interface of Ga0.125In0.875As with Al0.3125Ga0.6875As0.5Sb0.5, (001) orientation, at the in-plane lattice constant of In0.25Al0.75As / ML-HSE06+SOC (remark: this method failed a lab check) / electron barrier from the first layer into the second 1.00 eV
Sb6Te8As18SeS3 [R-3m] / ML-r²SCAN+rVV10 / plasma frequency 0.91 eV
MnAgZn3 [Cmcm] / ML-r2SCAN meta-GGA / bulk modulus 95 GPa
SrIr2Zn9 [I41/amd] / ML-r2SCAN meta-GGA / shear modulus 38.3 GPa
melt-quenched amorphous SiBC (atomic ratio Si:B:C = 73:15:12, 2.398 g/cm3) / ML-r²SCAN+rVV10 (remark: a learned potential made the glass) / Young's modulus 140 GPa
bilayer TaPd2Te2 / ML-r²SCAN+rVV10 (remark: this method failed a lab check) / work of separation 0.374 J/m²
In2GeS4 [C2/m], (110) surface / ML-r2SCAN meta-GGA / surface energy 0.23 J/m²
Tb3SnGeSb2Se10 [P-1], Zn on Sn's site / ML-r²SCAN with HSE06 band edges (remark: further charges may be stable; 4f levels left out) / transition level above valence band (+1/0) 0.11 eV
Y4Ta2Al2N5 [P63/mmc] / ML-r2SCAN meta-GGA / phonon-limited resistivity at 300 K 51 μΩ cm
Y3Au5Se12 [P21/m], (010) surface, from the bulk band edges / ML-r2SCAN meta-GGA / ionization energy 5.72 eV
La2Ni3/AlGaN2(0001) Schottky contact / ML-r²SCAN with HSE06 band edges (remark: this method failed a lab check) / electron barrier 0.85 eV
RbLiTiS3 [C2/c], (110)-oriented surface, from the bulk band edges / ML-HSE06 hybrid DFT / ionization energy 5.26 eV
melt-quenched amorphous La-Al-B-Si-O-N (cation ratio La:Al:B:Si = 32:32:20:16, N/(N+O) = 0.14) / ML-r²SCAN with HSE06's shift (remark: a learned potential made the glass; this method failed a lab check) / predicted Tauc gap 5.11 eV
MnO [I4/mmm], O vacancy / ML-HSE06 hybrid DFT (remark: further charges may be stable) / transition level above valence band (+1/0) 1.12 eV
ZrTaPtRh5 [Pbam] / ML-r2SCAN meta-GGA / predicted band gap 0.00 eV
crystalline W3MoC4 gate electrode on a-Al2O3, interfacial oxygen 7 nm⁻² / ML-r2SCAN meta-GGA (remark: a learned potential made the glass) / unrelaxed work of separation 1.74 J/m²